Machine-learning estimates, not calculations

Crystal	Functional	Remark	Work of separation [J m-2]
tetragonal V3B2(100)/rutile iridium oxide (110) interface	ML-predicted r2SCAN+rVV10	-	4.5
cubic PtAl(110)/cubic aluminum phosphide (110) interface	ML-predicted r2SCAN+rVV10	this method failed a lab check: work of separation	2.1
β-Mo2N(100)/tetragonal AlInAs2(001) [zincblende (100)] interface	ML-predicted r2SCAN+rVV10	this method failed a lab check: work of separation	1.7
orthorhombic copper monotelluride (001)/tetragonal Nb4O5(201) interface	ML-predicted r2SCAN+rVV10	-	0.8
hexagonal zinc(0001)/CsCl-type thorium monotelluride (111) interface	ML-predicted r2SCAN+rVV10	-	1.8
trigonal silver subfluoride (10-10)/cubic LaZn(110) interface	ML-predicted r2SCAN+rVV10	-	3.1
orthorhombic Cu3Sn(021)/rhombohedral antimony(0001) interface	ML-predicted r2SCAN+rVV10	-	0.8
iridium(111) coating on fluorite-type ceria(110)	ML-predicted r2SCAN+rVV10	this method failed a lab check: a work of adhesion's change between two substrates	1.5
titanium disilicide (010) [Fddd]/cubic titanium nitride (100) interface	ML-predicted r2SCAN+rVV10	-	1.4
β-Ta2N(11-2-1)/rutile iridium oxide (101) interface	ML-predicted r2SCAN+rVV10	-	4.8
nickel(001) coating on Si-terminated caesium chloride-type ruthenium monosilicide (111)	ML-predicted r2SCAN+rVV10	this method has passed no lab check, and failed one on pairs that react	4.2
cubic Laves phase NdPt2(100)/cubic ZrRu(110) interface	ML-predicted r2SCAN+rVV10	-	3.5